Rough figures, taken from calculations and perturbed at random.

For C in place of Ge or Si at the interface of Si0.75Ge0.25 on Si(110) (1.19×10¹⁴ per cm²) (remark: the alloy is an ordered stand-in), the energy of segregation from the silicon interior to the interface at the approximate HSE06 level of theory is about -0.05 eV.
Next is Na_i at the Ge/Si₀.₂₅Ge₀.₇₅(001) heterointerface (1.59×10¹⁴ per cm²) (remark: the alloy is an ordered stand-in), where approximate r²SCAN puts the partitioning energy (bulk Ge minus bulk Si₀.₂₅Ge₀.₇₅) at 0.08 eV.
In the case of substitutional N on the O site adjacent to substitutional Si on the Hf site (N_O–Si_Hf) in m-HfO₂ (remark: some electrons of N_O–Si_Hf(-2) may be the host's own), the complex binding energy (N_O′ + Si_Hf′ ⇌ (N_O–Si_Hf)′′, > 0 is attractive) from approximate PBE0 is -0.45 eV.
For an I4mm BaSrTi₂O₆(100) [perovskite (110)]/P4̄m2 HgCdTe₂(100) [zincblende (110)] junction, the valence band offset (BaSrTi₂O₆ relative to HgCdTe₂) expected from approximate r2SCAN+rVV10 with HSE06 band edges is about -2.6 eV.
Here the upper limit of the migration energy for three-dimensional diffusion for Wᵢ migration in monoclinic ZrO₂ (P2₁/c, +2 charge state) is given by approximate r²SCAN as about 2.77 eV.
At the approximate r2SCAN (VASP, unrelaxed, k points: 4) level, the ΔSBH for electrons for P for Ge in plane 3 (site 3, with 3 Ge and 1 Si as neighbours) at a contact of amorphous Ti0.33(Si,Ge)0.67 on Si0.5Ge0.5, sample 3 is -0.6 eV.
With exchange and correlation described by approximate HSE06, the complex binding energy (neutral pair from neutral constituents, > 0 is attractive) for substitutional C on the Al site adjacent to substitutional N on the O site (C_Al–N_O) in alpha-Al₂O₃ is 4.6 eV.
